Machine-learning estimates, not calculations

Task: estimate the surrogate r²SCAN+rVV10 result for SrSi$_{6}$N$_{8}$(110) deposited on KCl(100).
Answer: work of separation per unit area 0.5 J/m^2

Task: estimate the surrogate r²SCAN+rVV10 result for ScGe(111) deposited on Ca$_{2}$PI(10$\bar{1}$4) (remark: this method failed a lab check: work of separation).
Answer: work of separation per unit area 0.9 J/m^2

Task: estimate the surrogate r²SCAN+rVV10 result for hexagonal C(0001) deposited on Ba$_{2}$Nb$_{5}$O$_{9}$(001).
Answer: work of separation per unit area 1 J/m^2

Task: estimate the surrogate r²SCAN+rVV10 result for CuAu(101) on ZrO2(001) (baddeleyite structure) (remark: this method failed a lab check: a work of adhesion's change between two substrates).
Answer: interface separation energy 1.1 J/m^2

Q: What does surrogate r²SCAN+rVV10 give for LaNi$_{2}$(100) deposited on Ba$_{3}$SiO$_{5}$(001) (remark: this method failed a lab check: work of separation)?
A: The work of separation per unit area is 1.5 J/m^2.

Q: What does surrogate r²SCAN+rVV10 give for Pm-3m ScPt3(100) on P-4m2 AlInP2(100) [zincblende (110)] (remark: this method failed a lab check: work of separation)?
A: The work of separation per unit area is 3 J/m^2.

Q: What does surrogate r²SCAN+rVV10 give for Ga(001) deposited on Mg$_{2}$Ge(111) (remark: this method failed a lab check: work of separation)?
A: The work of separation per unit area is 1.2 J/m^2.

Task: estimate the surrogate r²SCAN+rVV10 result for Fd-3m LaNi2(110) on Pm-3m SrTl(111).
Answer: work of separation per unit area 1.8 J/m^2

Q: What does surrogate r²SCAN+rVV10 give for R-3c LaCuO3(11-20) on Fd-3m YIr2(110)?
A: The work of separation per unit area is 4.5 J/m^2.

Task: estimate the surrogate r²SCAN+rVV10 result for GaSb(110) deposited on cubic C(111).
Answer: work of separation per unit area 2.9 J/m^2

Q: What does surrogate r²SCAN+rVV10 give for GaSb(100) deposited on BeSe(110)?
A: The work of separation per unit area is 0.3 J/m^2.

Q: What does surrogate r²SCAN+rVV10 give for PtTe$_{2}$(0001) deposited on CaAl$_{4}$O$_{7}$(100) (remark: this method failed a lab check: work of separation)?
A: The work of separation per unit area is 0.4 J/m^2.

Task: estimate the surrogate r²SCAN+rVV10 result for Fd-3m Ti2C(100) on P63/mmc Na3As(0001) (remark: this method failed a lab check: work of separation).
Answer: work of separation per unit area 1.2 J/m^2

Q: What does surrogate r²SCAN+rVV10 give for I41/amd MoB(001) on Fd-3m Si(100) (remark: this method failed a lab check: work of separation)?
A: The work of separation per unit area is 2.7 J/m^2.

Q: What does surrogate r²SCAN+rVV10 give for BaNbO$_{3}$(110) deposited on Ag(110)?
A: The work of separation per unit area is 1.2 J/m^2.

Task: estimate the surrogate r²SCAN+rVV10 result for P3121 Se(10-10) on P-3m1 Ba5Ta4O15(0001).
Answer: work of separation per unit area 0.4 J/m^2

Q: What does surrogate r²SCAN+rVV10 give for CoAl(110) on MgF2(110) (rutile structure) (remark: this method failed a lab check: a work of adhesion's change between two substrates)?
A: The interface separation energy is 0.6 J/m^2.

Q: What does surrogate r²SCAN+rVV10 give for Nb$_{5}$N$_{6}$(10$\bar{1}$0) deposited on SrO(100) (remark: this method failed a lab check: work of separation)?
A: The work of separation per unit area is 2.7 J/m^2.

Task: estimate the surrogate r²SCAN+rVV10 result for Si$_{2}$CN$_{4}$(100) deposited on LiNbO$_{2}$(0001).
Answer: work of separation per unit area 0.8 J/m^2

Task: estimate the surrogate r²SCAN+rVV10 result for Fm-3m Co2FeAl(111) on I41/amd YSi2(001).
Answer: work of separation per unit area 4.2 J/m^2

Q: What does surrogate r²SCAN+rVV10 give for SrHCl(001) deposited on AlGaAs$_{2}$(001) [zincblende (100)]?
A: The work of separation per unit area is 0.5 J/m^2.

Q: What does surrogate r²SCAN+rVV10 give for LaPd$_{3}$(100) deposited on Ta$_{2}$C(01$\bar{1}$1)?
A: The work of separation per unit area is 3.9 J/m^2.

Q: What does surrogate r²SCAN+rVV10 give for P4/mmm TiAlN2(001) [rock salt (100)] on P21/c Ba2TiO4(001) (remark: this method failed a lab check: work of separation)?
A: The work of separation per unit area is 1.3 J/m^2.

Q: What does surrogate r²SCAN+rVV10 give for TaS$_{2}$(0001) deposited on ScAl$_{3}$N$_{4}$(010) [wurtzite (11-20)] (remark: this method failed a lab check: work of separation)?
A: The work of separation per unit area is 0.7 J/m^2.